Output of a DFT surrogate for materials that may not exist (not calculations).

We ran ML-r2SCAN meta-GGA on ZnZrN2 [P3m1] and found that its vibrational free energy F_vib at T = 298 K is 34 meV/atom.